Estimated by a model fitted to DFT

{"compound": "Zr(0001) coating on HfSiO4(101)", "method": "surrogate r2SCAN+rVV10", "remark": "this method failed a lab check: a work of adhesion's change between two substrates", "work of separation [J/m²]": 2.17}
{"compound": "tetragonal Ta2Se(001) on rhombohedral Pt3Te4(0001)", "method": "surrogate r2SCAN+rVV10", "work of separation [J/m²]": 0.47}
{"compound": "hexagonal MoN(10-10) on monoclinic La2Si2O7(001)", "method": "surrogate r2SCAN+rVV10", "remark": "this method failed a lab check: work of separation", "work of separation [J/m²]": 1.58}
{"compound": "trigonal Ta2N(11-2-1) on cubic ThTe(111)", "method": "surrogate r2SCAN+rVV10", "work of separation [J/m²]": 2.33}
{"compound": "cubic GeTe(111) on hexagonal ZnS(10-10) [4H polytype]", "method": "surrogate r2SCAN+rVV10", "work of separation [J/m²]": 0.45}
{"compound": "tetragonal Ta2Ni(101) on cubic ThRh3(100)", "method": "surrogate r2SCAN+rVV10", "work of separation [J/m²]": 5.56}
{"compound": "tetragonal NbAs(101) on cubic TiTc(100)", "method": "surrogate r2SCAN+rVV10", "work of separation [J/m²]": 4.51}
{"compound": "cubic Li(110) on orthorhombic Al4CO4(010)", "method": "surrogate r2SCAN+rVV10", "remark": "this method failed a lab check: work of separation", "work of separation [J/m²]": 1.14}
{"compound": "P42/mnm TaO2(110) on P4/mbm Nb3B2(111)", "method": "surrogate r2SCAN+rVV10", "work of separation [J/m²]": 3.11}
{"compound": "cubic LaMg2(111) on orthorhombic InS(101)", "method": "surrogate r2SCAN+rVV10", "remark": "this method failed a lab check: work of separation", "work of separation [J/m²]": 2.31}
{"compound": "cubic Ac(100) on tetragonal LuPO4(110)", "method": "surrogate r2SCAN+rVV10", "remark": "this method failed a lab check: work of separation", "work of separation [J/m²]": 0.88}
{"compound": "HfO2(010) [Pbca] on cubic K2Se(110)", "method": "surrogate r2SCAN+rVV10", "work of separation [J/m²]": 0.89}
{"compound": "tetragonal Hf2Si(101) on tetragonal Sn(110)", "method": "surrogate r2SCAN+rVV10", "work of separation [J/m²]": 2.62}
{"compound": "cubic Dy2O3(110) on orthorhombic LaYO3(001)", "method": "surrogate r2SCAN+rVV10", "work of separation [J/m²]": 1.61}
{"compound": "orthorhombic Cs2P3(001) on tetragonal BaTe2(112)", "method": "surrogate r2SCAN+rVV10", "work of separation [J/m²]": 0.3}
{"compound": "hexagonal Nb5N6(0001) on hexagonal Ti(10-11)", "method": "surrogate r2SCAN+rVV10", "work of separation [J/m²]": 5.52}
{"compound": "orthorhombic PtSi(011) on cubic ZrC(100)", "method": "surrogate r2SCAN+rVV10", "work of separation [J/m²]": 2.62}
{"compound": "Os(0001) on SrSnO3(001) (orthorhombic perovskite structure)", "method": "surrogate r2SCAN+rVV10", "remark": "this method failed a lab check: a work of adhesion's change between two substrates", "work of separation [J/m²]": 2.12}
{"compound": "tetragonal TiAlN2(110) [rock salt (100)] on cubic Ir(110)", "method": "surrogate r2SCAN+rVV10", "work of separation [J/m²]": 3.27}
{"compound": "Cu3Au(111) coating on β-gallia-structured Ga2O3(100)", "method": "surrogate r2SCAN+rVV10", "remark": "this method failed a lab check: a work of adhesion's change between two substrates", "work of separation [J/m²]": 0.75}
{"compound": "rhombohedral MoB2(10-14) on cubic CuS2(110)", "method": "surrogate r2SCAN+rVV10", "work of separation [J/m²]": 2.61}
{"compound": "tetragonal W5Si3(110) on hexagonal MgB2(10-10)", "method": "surrogate r2SCAN+rVV10", "work of separation [J/m²]": 5.2}
{"compound": "V(110) on NbB(010) (CrB structure)", "method": "surrogate r2SCAN+rVV10", "remark": "this method has passed no lab check, and failed one on pairs that react", "work of separation [J/m²]": 4.7}
{"compound": "rhombohedral HgIn(01-12) on tetragonal CuAl2(211)", "method": "surrogate r2SCAN+rVV10", "work of separation [J/m²]": 1.5}
{"compound": "cubic HfMo2(110) on cubic YAg(110)", "method": "surrogate r2SCAN+rVV10", "work of separation [J/m²]": 3.4}
{"compound": "tetragonal WSi2(110) on orthorhombic BaGeO3(001)", "method": "surrogate r2SCAN+rVV10", "remark": "this method failed a lab check: work of separation", "work of separation [J/m²]": 0.91}
{"compound": "hexagonal ZrNi3(0001) on hexagonal ScB2(0001)", "method": "surrogate r2SCAN+rVV10", "work of separation [J/m²]": 5.72}
{"compound": "hexagonal Ru(0001) on hexagonal AuSn(10-11)", "method": "surrogate r2SCAN+rVV10", "work of separation [J/m²]": 2.87}
{"compound": "Pbam Ru5Si3(010) on Cmcm AgCuS(110)", "method": "surrogate r2SCAN+rVV10", "remark": "this method failed a lab check: work of separation", "work of separation [J/m²]": 2.46}
{"compound": "orthorhombic NiGe(001) on hexagonal BaAg5(11-21)", "method": "surrogate r2SCAN+rVV10", "work of separation [J/m²]": 2.03}
{"compound": "Rh(001) on WB(112) (α-MoB structure)", "method": "surrogate r2SCAN+rVV10", "remark": "this method has passed no lab check, and failed one on pairs that react", "work of separation [J/m²]": 5.05}
{"compound": "cubic NbIr3(100) on trigonal CaI2(0001)", "method": "surrogate r2SCAN+rVV10", "remark": "this method failed a lab check: work of separation", "work of separation [J/m²]": 0.53}